Estimates for ideal, clean interfaces

Within estimated r²SCAN+rVV10, an I4_1/amd LuVO4(100)/I-42d CdSnAs2(101) junction is found to have a W_sep of 0.5 J m-2.

Within estimated r²SCAN+rVV10, a Fm-3m Ir(111)/Fm-3m PbTe(111) junction (remark: this method failed a lab check: work of separation) is found to have a W_sep of 1.2 J m-2.

Within estimated r²SCAN+rVV10, a P4/mmm CoPt(001)/I-42d CuGaTe2(103) junction (remark: this method failed a lab check: work of separation) is found to have a W_sep of 2.6 J m-2.

Within estimated r²SCAN+rVV10, a F-43m CdTe(100)/Fmmm Rb2P3(001) junction is found to have a W_sep of 0.5 J m-2.

Fm-3m HfN(100) on Pm-3m ErMg(111) was studied in estimated r²SCAN+rVV10, where its W_sep equals 2.1 J m-2.

a P4_2/mnm CrO2(110)/Fm-3m YH2(111) junction was studied in estimated r²SCAN+rVV10, where its W_sep equals 3.4 J m-2.

Within estimated r²SCAN+rVV10, a Pnma IrSi(010)/Fm-3m CsF(110) junction (remark: this method failed a lab check: work of separation) is found to have a W_sep of 1 J m-2.

a Pm-3n V3Sb(110)/P-3m1 Co2AlSi2(0001) junction was studied in estimated r²SCAN+rVV10, where its W_sep equals 4.9 J m-2.

a Pnnm CaCl2(100)/I-4 ZnIn2Te4(100) junction was studied in estimated r²SCAN+rVV10, where its W_sep equals 0.3 J m-2.

a Fd-3m PrPt2(111)/R-3c GaF3(0001) junction was studied in estimated r²SCAN+rVV10 (remark: this method failed a lab check: work of separation), where its W_sep equals 3 J m-2.

Sr(111) on N-ended tungsten carbide-type TaN(0001) was studied in estimated r²SCAN+rVV10 (remark: this method has passed no lab check, and failed one on pairs that react), where its W_sep equals 3.6 J m-2.

Within estimated r²SCAN+rVV10, a P6_3/mmc Zr(10-11)/P-3m1 Sc2C(01-11) junction is found to have a W_sep of 2.7 J m-2.

a P6_3/mmc Ru(10-10)/P6_3/mmc PtSn(10-11) junction was studied in estimated r²SCAN+rVV10, where its W_sep equals 3.4 J m-2.

a P4/mmm FePd(001)/Fd-3m Ge(100) junction was studied in estimated r²SCAN+rVV10 (remark: this method failed a lab check: work of separation), where its W_sep equals 2.9 J m-2.

a P6_3/mmc Mg(0001)/Pnma Ir2Si(010) junction was studied in estimated r²SCAN+rVV10, where its W_sep equals 3.2 J m-2.

Within estimated r²SCAN+rVV10, Nb(110) on BaO(110) (rock salt structure) (remark: this method failed a lab check: a work of adhesion's change between two substrates) is found to have a W_sep of 1.7 J m-2.